Estimated by a model fitted to DFT

Q: What does ML-predicted HSE06 give for Au on Si's site next to N on C's site in 4H-SiC (P63mc)?
A: The E_bind (Au_Si (q = -2) + N_C (q = +1) ⇌ (Au_Si-N_C) (q = -1), > 0 is attractive) is 1.99 eV.

Q: What does ML-predicted HSE06 give for a P–Hf defect pair (P_O–Hf_Al) in θ-aluminum(III) oxide (C2/m, no. 12) (remark: shallow levels aren't counted)?
A: The charge-state transition level (4+/2+) referenced to the VBM is 0.86 eV.

Task: estimate the ML-estimated HSE06 result for a S–As defect pair (S_N–As_O) in sinoite (disilicon dinitride oxide) (remark: shallow levels aren't counted).
Answer: charge-state transition level (+/0) referenced to the VBM 2.07 eV

Q: What does ML-predicted HSE06 give for a vacancy–Ge defect pair (V_O–Ge_In) in indium gallium zinc oxide (P2/m, no. 10) (alloy in an ordered configuration)?
A: The E_bind (Ge_In (q = +1) + V_O (q = 0) ⇌ (Ge_In-V_O) (q = +1), > 0 is attractive) is -0.01 eV.

Task: estimate the ML-predicted HSE06 result for a Te–B defect pair (Te_O–B_Ga) in β-gallium sesquioxide.
Answer: E_bind (B_Ga (q = 0) + Te_O (q = +2) ⇌ (B_Ga-Te_O) (q = +2), > 0 is attractive) 1.39 eV

Q: What does estimated HSE06 give for Se on Ge's site next to interstitial vanadium (V, which isn't a vacancy) in diamond-cubic Ge (Fd-3m)?
A: The E_bind (Fermi level in the middle of the gap, > 0 is attractive) is 0.15 eV.

Q: What does estimated HSE06 give for a Ni–Li defect pair (Ni_i–Li_Zr) in zirconium(IV) silicate (I41/amd, no. 141)?
A: The E_bind (neutral defects, > 0 is attractive) is 7.05 eV.

Q: What does ML-estimated r2SCAN give for As migration by the vacancy mechanism in ZrO2 (P21/c) (monoclinic, on Zr's site, paired with a vacancy of Zr, charge -3)?
A: The migration barrier is 3.9 eV.

Task: estimate the ML-estimated HSE06 result for a S–Nb defect pair (S_O–Nb_Zn) in zinc monoxide.
Answer: E_bind (Fermi level at the valence band maximum, > 0 is attractive) -0.27 eV

Q: What does surrogate HSE06 give for Cd on Hf's site next to Si on Hf's site in monoclinic HfO2 (P21/c)?
A: The E_bind (Cd_Hf (q = -2) + Si_Hf (q = 0) ⇌ (Cd_Hf-Si_Hf) (q = -2), > 0 is attractive) is 0.64 eV.

Q: What does estimated HSE06 give for diffusion of the Sr_Cd-V_Cd complex in cadmium(II) telluride (q = -2)?
A: The migration barrier is 1.47 eV.

Q: What does ML-estimated HSE06 give for a Ta–Be defect pair (Ta_In–Be_In) in indium monophosphide (remark: shallow levels aren't counted)?
A: The charge-state transition level (+/0) referenced to the VBM is 1.23 eV.

Q: What does ML-predicted HSE06 give for a Zn–Be defect pair (Zn_Si–Be_Hf) in hafnium(IV) silicate (I41/amd, no. 141)?
A: The E_bind (Fermi level at the conduction band minimum, > 0 is attractive) is -1.09 eV.

Q: What does estimated HSE06 give for a Mg–Cd defect pair (Mg_Si–Cd_Si) in alpha-quartz silicon(IV) oxide (P3221, no. 154)?
A: The E_bind (Cd_Si (q = -2) + Mg_Si (q = -2) ⇌ (Cd_Si-Mg_Si) (q = -4), > 0 is attractive) is -2.59 eV.

Task: estimate the ML-HSE06 result for a Cr–F defect pair (Cr_i–F_N) in gallium mononitride.
Answer: E_bind (neutral defects, > 0 is attractive) 1.14 eV

Q: What does ML-HSE06 give for interstitial B next to interstitial Cr in BN (F-43m) (remark: shallow levels aren't counted)?
A: The charge-state transition level (2+/+) referenced to the VBM is 2.46 eV.

Q: What does ML-predicted HSE06 give for a P–Mg defect pair (P_N–Mg_Si) in β-trisilicon tetranitride (P63/m, no. 176)?
A: The E_bind (Mg_Si (q = -1) + P_N (q = 0) ⇌ (Mg_Si-P_N) (q = -1), > 0 is attractive) is 1.26 eV.

Q: What does surrogate HSE06 give for Ge on La's site next to Ti on La's site in hexagonal La2O3 (P-3m1)?
A: The E_bind (Fermi level at the conduction band minimum, > 0 is attractive) is 0.27 eV.

Q: What does estimated HSE06 give for a N–Mn defect pair (N_O–Mn_Ge) in α-quartz germanium(IV) oxide (remark: shallow levels aren't counted)?
A: The charge-state transition level (0/−) under the CBM is 1.28 eV.

Q: What does ML-estimated HSE06 give for vanadium in an interstitial position paired with Cl in an interstitial position in elemental silicon?
A: The E_bind (Cl_i (q = 0) + vanadium_i (q = 0) ⇌ (Cl_i-vanadium_i) (q = 0), > 0 is attractive) is 1.41 eV.

Task: estimate the ML-estimated HSE06 result for Ba on Al's site next to Zn on Al's site in wurtzite AlN (P63mc).
Answer: E_bind (Ba_Al (q = +1) + Zn_Al (q = 0) ⇌ (Ba_Al-Zn_Al) (q = +1), > 0 is attractive) 0.73 eV

Task: estimate the ML-estimated HSE06 result for a Mg–In defect pair (Mg_Hf–In_Zr) in hafnium zirconate (Pc, no. 7) (alloy in an ordered configuration).
Answer: E_bind (In_Zr (q = -1) + Mg_Hf (q = +1) ⇌ (In_Zr-Mg_Hf) (q = 0), > 0 is attractive) 0.87 eV

Q: What does ML-predicted HSE06 give for migration of the P interstitial in zinc monoselenide (q = -1)?
A: The migration barrier is 0.85 eV.

Task: estimate the surrogate HSE06 result for an In–Be defect pair (In_i–Be_In) in bixbyite diindium trioxide.
Answer: E_bind (Be_In (q = -1) + In_i (q = +3) ⇌ (Be_In-In_i) (q = +2), > 0 is attractive) 3.28 eV